Machine-learning estimates

We ran ML-r2SCAN+rVV10 with HSE06 band edges on a substitutional Mg impurity at the In site (MgIn) in Ca₂BiInS₅ (calcium bismuth indium sulfide) in Cmc2₁ (at the defect's most favorable μ limit) (remark: further charges may be stable) and found that its formation energy with Fermi level in mid gap is -0.1 eV.

When a substitutional K impurity at the Ba site (KBa) in Ba₃(BO₃)As in P6₃/mmc (at the defect's most favorable μ limit) is calculated with ML-r2SCAN with HSE06 band edges (remark: further charges may be stable), the formation energy with Fermi level in mid gap is -0.3 eV.

We ran ML-r2SCAN+rVV10 with HSE06 band edges on a missing Cd atom (VCd) in CdS (cadmium sulfide) in F4̄3m (at the defect's most favorable μ limit) (remark: further charges may be stable) and found that its formation energy with Fermi level in mid gap is 2.2 eV.

When S on Si's site in PtSiS in Pca21 (in the growth that favours it most) is calculated with ML-r2SCAN+rVV10 with HSE06 band edges (remark: further charges may be stable), the formation energy with Fermi level in mid gap is 1.3 eV.

We ran ML-r2SCAN with HSE06 band edges on a substitutional Zr impurity at the Sr site (ZrSr) in Sr₂CuGaO₃S in P4/nmm (at the defect's most favorable μ limit) (remark: further charges may be stable) and found that its formation energy with Fermi level in mid gap is 3.5 eV.

We ran an ML model of the study of a defect (r2SCAN+rVV10, against HSE06's band edges) on an interstitial Zn atom (Znᵢ) in skutterudite IrSb₃ (remark: further charges may be stable) and found that its defect's formation energy in mid-gap, under the growth that favours it is 1.9 eV.

When the K self-interstitial (Kᵢ) in KNa₃Al₄Ge₄O₁₆ in P2₁ (at the defect's most favorable μ limit) is calculated with ML-r2SCAN with HSE06 band edges (remark: further charges may be stable), the formation energy with Fermi level in mid gap is -0.2 eV.

When a missing Sm atom (VSm) in CsSmZnTe₃ (cesium samarium zinc telluride) in Cmcm (at the defect's most favorable μ limit) is calculated with ML-r2SCAN with HSE06 band edges (remark: further charges may be stable), the formation energy with Fermi level in mid gap is 1.2 eV.

When antisite Ga on the Se sublattice (GaSe) in CaGa₂Se₄ (calcium gallium selenide) in Fddd (at the defect's most favorable μ limit) is calculated with ML-r2SCAN with HSE06 band edges (remark: further charges may be stable), the formation energy with Fermi level in mid gap is 2.7 eV.

When a substitutional Li impurity at the Cd site (LiCd) in CdSiAsP in I2₁2₁2₁ (at the defect's most favorable μ limit) is calculated with ML-r2SCAN with HSE06 band edges (remark: further charges may be stable), the formation energy with Fermi level in mid gap is 0.1 eV.

When the S self-interstitial (Sᵢ) in Be₃Al₄Cd₉Fe₂S₂₀ in P1̄ (at the defect's most favorable μ limit) is calculated with ML-r2SCAN with HSE06 band edges (remark: further charges may be stable), the formation energy with Fermi level in mid gap is 1.4 eV.

When an interstitial H atom (Hᵢ) in ordered Sb₂Se₂.₆₂₅S₀.₃₇₅ in P1̄ is calculated with an ML model of the study of a defect (r2SCAN+rVV10, against HSE06's band edges) (remark: further charges may be stable), the defect's formation energy in mid-gap, under the growth that favours it is 1.0 eV.

When a substitutional Ti impurity at the W site (TiW) in Sr₃W₂O₉ (strontium tungsten oxide) in C2/c (at the defect's most favorable μ limit) is calculated with ML-r2SCAN with HSE06 band edges (remark: further charges may be stable), the formation energy with Fermi level in mid gap is 1.0 eV.

When Be on Ga's site in GaAlN2 in I-42d (in the growth that favours it most) is calculated with ML-r2SCAN with HSE06 band edges (remark: further charges may be stable), the formation energy with Fermi level in mid gap is 1.3 eV.

When a substitutional H impurity at the O site (HO) in Sr₂InTaO₆ (strontium indium tantalum oxide) in C2/m (at the defect's most favorable μ limit) is calculated with ML-r2SCAN with HSE06 band edges (remark: further charges may be stable), the formation energy with Fermi level in mid gap is 0.9 eV.

We ran an ML model of the study of a defect (r2SCAN, against HSE06's band edges) on an interstitial Co atom (Coᵢ) in C₅H₁₂BrNO in P2₁/m (remark: further charges may be stable) and found that its defect's formation energy in mid-gap, under the growth that favours it is 3.4 eV.

We ran ML-r2SCAN with HSE06 band edges on S vacancy in TlTiS3 in Pnma (in the growth that favours it most) (remark: further charges may be stable) and found that its formation energy with Fermi level in mid gap is 0.3 eV.

We ran ML-r2SCAN with HSE06 band edges on a substitutional Pd impurity at the N site (PdN) in CaSiN₂ in Pna2₁ (at the defect's most favorable μ limit) (remark: further charges may be stable) and found that its formation energy with Fermi level in mid gap is 3.8 eV.

We ran ML-r2SCAN with HSE06 band edges on antisite K on the Bi sublattice (KBi) in KBiSe₂ (potassium bismuth selenide) in C2/c (at the defect's most favorable μ limit) (remark: further charges may be stable) and found that its formation energy with Fermi level in mid gap is 0.4 eV.

When interstitial H in MgHgSi2As4 in I-4 is calculated with an ML model of the study of a defect (r2SCAN, against HSE06's band edges) (remark: further charges may be stable), the defect's formation energy in mid-gap, under the growth that favours it is 1.5 eV.

When a substitutional Cr impurity at the Al site (CrAl) in InAlO₃ (indium aluminum oxide) in R32 (at the defect's most favorable μ limit) is calculated with ML-r2SCAN with HSE06 band edges (remark: further charges may be stable), the formation energy with Fermi level in mid gap is -0.2 eV.

We ran ML-r2SCAN with HSE06 band edges on the O self-interstitial (Oᵢ) in triclinic BiNbO₄ (at the defect's most favorable μ limit) (remark: further charges may be stable) and found that its formation energy with Fermi level in mid gap is 1.5 eV.

When a substitutional Pr impurity at the Sn site (PrSn) in ZnIn₂SnO₆ (zinc indium tin oxide) in R3 is calculated with an ML model of the study of a defect (r2SCAN, against HSE06's band edges) (remark: further charges may be stable), the defect's formation energy in mid-gap, under the growth that favours it is 2.8 eV.

We ran ML-r2SCAN+rVV10 with HSE06 band edges on antisite As on the Ca sublattice (AsCa) in CaAgAsSe₃ in P2₁/m (at the defect's most favorable μ limit) (remark: further charges may be stable) and found that its formation energy with Fermi level in mid gap is 0.4 eV.

We ran an ML model of the study of a defect (r2SCAN+rVV10, against HSE06's band edges, with one trapped carrier's self-interaction removed) on a substitutional Sb impurity at the Pb site (SbPb) in PbO (lead oxide) in Pbcm (remark: further charges may be stable) and found that its defect's formation energy in mid-gap, under the growth that favours it is -0.2 eV.

When a substitutional F impurity at the S site (FS) in Ag₂CdGeS₄ in Pmn2₁ (at the defect's most favorable μ limit) is calculated with ML-r2SCAN with HSE06 band edges (remark: further charges may be stable), the formation energy with Fermi level in mid gap is 1.0 eV.

We ran an ML model of the study of a defect (r2SCAN, against HSE06's band edges) on an interstitial H atom (Hᵢ) in Zn₂GaO₂N in Cmc2₁ (remark: further charges may be stable) and found that its defect's formation energy in mid-gap, under the growth that favours it is 0.5 eV.

We ran ML-r2SCAN with HSE06 band edges on interstitial Ru in Si in Fd-3m (in the growth that favours it most) (remark: further charges may be stable) and found that its formation energy with Fermi level in mid gap is 3.1 eV.

We ran ML-r2SCAN with HSE06 band edges on a substitutional C impurity at the P site (CP) in In₆Sb₃As₄P₅ in Cm (at the defect's most favorable μ limit) (remark: further charges may be stable) and found that its formation energy with Fermi level in mid gap is 2.3 eV.

We ran ML-r2SCAN+rVV10 with HSE06 band edges on antisite Sr on the F sublattice (SrF) in SrF₂ (strontium fluoride) in Fm3̄m (at the defect's most favorable μ limit) (remark: further charges may be stable) and found that its formation energy with Fermi level in mid gap is -0.8 eV.

When Sr on Y's site in Sr2Li5YNbBiO7 in Pnma (in the growth that favours it most) is calculated with ML-r2SCAN with HSE06 band edges (remark: further charges may be stable), the formation energy with Fermi level in mid gap is -0.2 eV.

When a missing Ba atom (VBa) in BaP₂ (barium phosphide) in P2₁/c (at the defect's most favorable μ limit) is calculated with ML-r2SCAN with HSE06 band edges (remark: further charges may be stable), the formation energy with Fermi level in mid gap is 1.3 eV.